Rough figures, taken from calculations and perturbed at random

When the Co-Zn pair (Co$_\text{i}$–Zn$_\text{Si}$) in diamond cubic Si in Fd$\bar{3}$m is calculated with approximate hybrid DFT (HSE06), the charge-state transition level (+/0) under the CBM is 0.81 eV.
We ran approximate hybrid DFT (HSE06) on the Ga-Be pair (Ga$_\text{Si}$–Be$_\text{Si}$) in 4H-CSi in P6$_{3}$mc and found that its pairing energy ((Be$_\text{Si}$-Ga$_\text{Si}$)′′′ from Be$_\text{Si}$′′ + Ga$_\text{Si}$′, positive = bound) is -0.98 eV.
We ran approximate hybrid DFT (HSE06) on the C-C pair (C$_\text{Si}$–C$_\text{Si}$) in zinc-blende GeSi (compositionally ordered alloy) (remark: C_Si–C_Si can rearrange into a lower defect; C_Si(0) can rearrange into a lower defect) and found that its pairing energy ((C$_\text{Si}$-C$_\text{Si}$)$^{×}$ from C$_\text{Si}^{×}$ + C$_\text{Si}^{×}$, positive = bound) is -0.32 eV.
We ran approximate hybrid DFT (HSE06) on the vacancy-N pair (V$_\text{O}$–N$_\text{O}$) in cubic O$_{3}$Sc$_{2}$ in Ia$\bar{3}$ (remark: N_O–v_O(+6) may not be converged) and found that its charge-state transition level (6+/4+) referenced to the VBM is 1.07 eV.
When the vacancy-S pair (V$_\text{N}$–S$_\text{N}$) in wurtzite AlN is calculated with approximate hybrid DFT (HSE06), the pairing energy ((S$_\text{N}$-V$_\text{N}$)$^{•••}$ from S$_\text{N}^{•}$ + V$_\text{N}^{••}$, positive = bound) is -0.58 eV.
When Cl on O's site next to F on O's site in beta-Ga2O3 in C2/m is calculated with approximate hybrid DFT (HSE06), the pairing energy (Fermi energy at the conduction band edge, positive = bound) is -0.04 eV.
We ran approximate hybrid DFT (HSE06) on the Cu-Cl pair (Cu$_\text{Zn}$–Cl$_\text{O}$) in wurtzite OZn in P6$_{3}$mc and found that its pairing energy (neutral defects, positive = bound) is 0.89 eV.
We ran approximate hybrid DFT (HSE06) on the S-S pair (S$_\text{C}$–S$_\text{C}$) in diamond (C) (remark: S_C–S_C(+3) may not be converged) and found that its charge-state transition level (3+/2+) under the CBM is 5.29 eV.
When the vacancy-In pair (V$_\text{O}$–In$_\text{Hf}$) in baddeleyite-type HfO$_{2}$ is calculated with approximate hybrid DFT (HSE06), the charge-state transition level (2-/3-) referenced to the VBM is 5.8 eV.
When migration of the Zr$_\text{Y}$–V$_\text{Y}$ pair in bixbyite O$_{3}$Y$_{2}$ (doubly negative) is calculated with approximate DFT (r2SCAN), the ΔE$_{m}$ for 3D migration is 3.37 eV.
When Mg migration by the interstitial mechanism in MoS2 in P63/mmc (bulk 2H, charge +2) is calculated with approximate DFT (r2SCAN), the E$_{m}$ in the (0 0 1) plane is 0.95 eV.
We ran approximate hybrid DFT (HSE06) on the Mg-Hf pair (Mg$_\text{Al}$–Hf$_\text{Al}$) in theta-Al$_{2}$O$_{3}$ in C2/m and found that its pairing energy (Fermi energy at mid-gap, positive = bound) is 0.6 eV.